Properties predicted by machine learning for possibly hypothetical materials.

crystal, symmetry, system, theory, migration energy barrier [eV]
Hf₇TaN₈, "Fm-3m, #225", "V_N migration, path: the easiest", ML-r2SCAN on a learned potential's paths, 2.90
Lu₆Cu₂₃, "Fm-3m, #225", "V_Lu migration, path: the easiest", ML-r2SCAN on a learned potential's paths, 1.37
nickel dioxide, "Pnma, #62", "V_O migration, path: the easiest", ML-r2SCAN+U on a learned potential's paths, 1.94
ZnTaO4, P2/c, "O migration by the vacancy mechanism, charge: -2, path: the easiest", ML-r2SCAN on a learned potential's paths, 0.86